Machine-learning estimates, not calculations

α-quartz GeO2, Sn-on-Ge substitution in the first coordination shell of interstitial Be
functional: estimated HSE06
remark: shallow levels aren't counted
ε(+2/0) referenced to the valence band edge: 4.01 eV

monoclinic HfO2 (P21/c), Re substituting for Hf and one Sc atom in place of a host Hf atom on neighbouring sites
functional: ML-estimated HSE06
remark: shallow levels aren't counted
ε(-2/-3) − E_V: 5.35 eV

β-Si3N4, first-neighbour pair formed by the Mn interstitial and In occupying one Si site
functional: ML-predicted HSE06
binding energy (positive if they attract) (Fermi level at mid-gap): 0.92 eV

4H-SiC (P63mc), Au on C's site next to interstitial vanadium (V, which isn't a vacancy)
functional: ML-HSE06
remark: shallow levels aren't counted
(0/-) CTL above the VBM: 2.32 eV

germanium, nearest-neighbor pair of a N interstitial and S on the Ge site
functional: surrogate HSE06
binding energy (attraction positive) for S_Ge(+1) + N_i(0) → S_Ge–N_i(+1): 1.51 eV

HfZrO4 (Pc), Cd_Zr-Ga_Hf pair, an ordered alloy
functional: surrogate HSE06
defect-pair binding energy for Cd_Zr(0) + Ga_Hf(0) → Cd_Zr–Ga_Hf(0): 0.81 eV

tetragonal zirconium(IV) silicate (ZrSiO4) (#141), migration of the vanadium interstitial, zircon-type, doubly positive
functional: surrogate hybrid DFT (HSE06)
migration barrier: 0.8 eV

monoclinic ZrO2 (P21/c), Mo_Zr-Nb_Zr pair
functional: ML-HSE06
binding energy for all-neutral constituents: 0.08 eV

theta-Al2O3 (C2/m), nearest-neighbor pair of substitutional La on the Al sublattice and Ga in place of one Al atom
functional: estimated HSE06
binding energy of the +1 complex: 0.09 eV

zinc-blende AlAs, substitutional chlorine on the arsenic sublattice paired with a tantalum atom occupying an aluminum site
functional: ML-HSE06
binding energy (positive if they attract) (Cl_As(0) + Ta_Al(0) → Cl_As–Ta_Al(0)): 0.91 eV

ZnTe (F-43m), carbon migration by the interstitial mechanism, zinc-blende, charge -1
functional: surrogate r2SCAN
kinetic barrier to long-range diffusion: 0.67 eV

ZnS (F-43m), interstitial Mo atom with charge +2, zinc-blende
functional: ML-HSE06
migration barrier: 1.04 eV

zinc-blende GaSb, P on the Ga sublattice as a nearest neighbour of the Fe interstitial
functional: ML-HSE06
binding energy (attraction positive) for P_Ga(0) + Fe_i(0) → P_Ga–Fe_i(0): 0.38 eV

sinoite (Si2N2O), Ga on Si's site next to O on N's site
functional: ML-predicted HSE06
binding energy when E_F lies at mid-gap: 1.58 eV

zinc-blende GaP, first-neighbour pair formed by the In-on-Ga substitution and an empty Ga lattice site
functional: ML-predicted HSE06
remark: shallow levels aren't counted
position of the -2/-3 level above the VBM: 1.17 eV

beta-Ga2O3, Sb at a Ga site paired with Te substituting for O
functional: ML-HSE06
binding energy, neutral complex from neutral partners: 0.35 eV

silicon, F substituting for Si in the first coordination shell of substitutional Ga on the Si site
functional: surrogate HSE06
defect-pair binding energy for F_Si(+2) + Ga_Si(-1) → F_Si–Ga_Si(+1): 1.76 eV

CaF2 (Fm-3m), interstitial B diffusion, fluorite-type, charge +1
functional: estimated HSE06
hopping barrier for long-range diffusion: 0.94 eV

hafnon, HfSiO4, Si_Hf substitutional defect next to Ga at a site normally held by Hf
functional: surrogate HSE06
pair binding energy (Ga_Hf(0) + Si_Hf(+2) → Ga_Hf–Si_Hf(+2)): 0.66 eV

LiTaO3 (R3c), interstitially diffusing Mn in the +3 charge state, rhombohedral
functional: ML-HSE06
energy barrier for diffusion (excluding formation): 1.9 eV

α-quartz SiO2, Hf in place of one Si atom next to S on the O site
functional: surrogate HSE06
reaction energy gain for Hf_Si(0) + S_O(+2) + h⁺ → Hf_Si–S_O(+3): 2.34 eV

zinc-blende ZnSe, Ge_Zn-Hf_Zn complex
functional: estimated HSE06
reaction energy gain for Ge_Zn(0) + Hf_Zn(0) → Ge_Zn–Hf_Zn(0): 0.43 eV

anatase TiO2, P on the Ti site paired with an extra, interstitial N atom
functional: ML-estimated HSE06
binding energy (Fermi level at the host's own trapped hole's level): 0.48 eV

zinc-blende GaAs (F-43m), Li on Ga's site next to O on As's site
functional: ML-estimated HSE06
binding energy, neutral complex from neutral partners: 2.47 eV